Estimated by a model fitted to DFT

monoclinic Ga$_2$O$_3$, La$_{\mathrm{Ga}}$-Ga$_{\mathrm{i}}$ associate
functional: ML-predicted HSE
E$_{bind}$ (positive = bound) for neutral pair from neutral constituents: 0.27 eV

SiC (No. 186), vacancy-mediated Bi diffusion on the C sublattice, 4H, doubly negative
functional: surrogate r²SCAN
migration barrier: 4.02 eV

wurtzite GaN (No. 186), F$_{\mathrm{N}}$-C$_{\mathrm{i}}$ associate
functional: ML-estimated HSE
E$_{bind}$ (positive = bound) for neutral pair from neutral constituents: 2.46 eV

diamond-cubic Ge, C$_{\mathrm{Ge}}$-Ni$_{\mathrm{i}}$ associate
functional: ML-estimated HSE
E$_{bind}$ (positive = bound) for C$_{\mathrm{Ge}}$ (q = 0) + Ni$_{\mathrm{i}}$ (q = 0) -> (C$_{\mathrm{Ge}}$-Ni$_{\mathrm{i}}$) (q = 0): 0.21 eV

corundum (Al$_2$O$_3$), Sn$_{\mathrm{Al}}$-Ta$_{\mathrm{Al}}$ associate
functional: ML-HSE
E$_{bind}$ (positive = bound) for Sn$_{\mathrm{Al}}$ (q = -1) + Ta$_{\mathrm{Al}}$ (q = -2) -> (Sn$_{\mathrm{Al}}$-Ta$_{\mathrm{Al}}$) (q = -3): 0.72 eV

B1 MgO, Nb$_{\mathrm{Mg}}$-Se$_{\mathrm{O}}$ associate
functional: ML-predicted HSE
E$_{bind}$ (positive = bound) for n-type limit, E$_F$ = E$_c$: 0.81 eV

rutile GeO2 (P42/mnm), vacancy of O next to interstitial Fe
functional: surrogate HSE
E$_{bind}$ (positive = bound) for p-type limit, E$_F$ = E$_v$: -1.73 eV

baddeleyite-type HfO$_2$, Be$_{\mathrm{Hf}}$-Te$_{\mathrm{O}}$ associate
functional: estimated HSE
E$_{bind}$ (positive = bound) for Be$_{\mathrm{Hf}}$ (q = 0) + Te$_{\mathrm{O}}$ (q = +4) -> (Be$_{\mathrm{Hf}}$-Te$_{\mathrm{O}}$) (q = +4): 5.76 eV

monoclinic ZrO2 (P21/c), Ga on Zr's site next to interstitial Cr
functional: surrogate HSE
remark: shallow levels aren't counted
triple donor level (+3/+2) above E$_v$: 0.28 eV

cubic diamond (C), Sn$_{\mathrm{C}}$-Te$_{\mathrm{C}}$ associate
functional: ML-HSE
E$_{bind}$ (positive = bound) for Sn$_{\mathrm{C}}$ (q = 0) + Te$_{\mathrm{C}}$ (q = 0) -> (Sn$_{\mathrm{C}}$-Te$_{\mathrm{C}}$) (q = 0): -1.21 eV

Si (Fd-3m), I migration by the vacancy mechanism, diamond-cubic, on Si's site, paired with a vacancy of Si, charge -1
functional: ML-estimated r²SCAN
migration barrier: 1.78 eV

cubic ZnSe, Li$_{\mathrm{Zn}}$-Li$_{\mathrm{Zn}}$ associate
functional: ML-estimated HSE
E$_{bind}$ (positive = bound) for E$_F$ = E$_v$ + E$_g$/2: -0.43 eV

3C-GaP, v$_{\mathrm{Ga}}$-v$_{\mathrm{Ga}}$ associate
functional: ML-predicted HSE
remark: shallow levels aren't counted
acceptor level (0/-1) above E$_v$: 0.52 eV

hexagonal La$_2$O$_3$ (No. 164), Al$_{\mathrm{La}}$-Li$_{\mathrm{La}}$ associate
functional: surrogate HSE
E$_{bind}$ (positive = bound) for Al$_{\mathrm{La}}$ (q = 0) + Li$_{\mathrm{La}}$ (q = -2) -> (Al$_{\mathrm{La}}$-Li$_{\mathrm{La}}$) (q = -2): 0.23 eV

c-boron nitride, Sb dopant on a B site adjacent to a Cu dopant on a B site
functional: ML-predicted HSE
remark: shallow levels aren't counted
double donor level (+2/+1) above E$_v$: 0.18 eV

ordered Hf$_{0.5}$Zr$_{0.5}$O$_2$ (No. 7), S$_{\mathrm{O}}$-O$_{\mathrm{i}}$ associate, an ordered alloy
functional: ML-estimated HSE
E$_{bind}$ (positive = bound) for S$_{\mathrm{O}}$ (q = +6) + O$_{\mathrm{i}}$ (q = 0) -> (S$_{\mathrm{O}}$-O$_{\mathrm{i}}$) (q = +6): 2.77 eV

wurtzite zinc(II) oxide (P63mc, No. 186), B substituting for Zn neighboring Sn substituting for Zn
functional: ML-predicted HSE
E$_{bind}$ (positive = bound) for neutral pair from neutral constituents: 0.43 eV

HfSiO4 (I41/amd), Be on Hf's site next to Y on Hf's site
functional: estimated HSE
E$_{bind}$ (positive = bound) for neutral pair from neutral constituents: 1.21 eV

InP (No. 216), I$_{\mathrm{i}}$ migration, zinc-blende, singly negative
functional: ML-predicted r²SCAN
migration barrier: 0.87 eV

alpha-quartz SiO2 (P3221), Ca on Si's site next to P on Si's site
functional: ML-HSE
remark: shallow levels aren't counted
acceptor level (0/-1) above E$_v$: 2.32 eV

LaAlO$_3$ (No. 167), Ga$_{\mathrm{i}}$ migration, rhombohedral, singly positive
functional: surrogate HSE
migration barrier: 1.02 eV

cubic Y2O3 (Ia-3), Sb on Y's site next to a vacancy of O
functional: surrogate HSE
remark: shallow levels aren't counted
acceptor level (0/-1) above E$_v$: 4.37 eV

cubic In$_2$O$_3$, F$_{\mathrm{O}}$-Ni$_{\mathrm{i}}$ associate
functional: ML-HSE
E$_{bind}$ (positive = bound) for F$_{\mathrm{O}}$ (q = +1) + Ni$_{\mathrm{i}}$ (q = 0) -> (F$_{\mathrm{O}}$-Ni$_{\mathrm{i}}$) (q = +1): 0.14 eV

β-Si$_3$N$_4$, Y$_{\mathrm{Si}}$-v$_{\mathrm{N}}$ associate
functional: ML-predicted HSE
remark: shallow levels aren't counted
transition level (+2/0) below E$_c$: 4.52 eV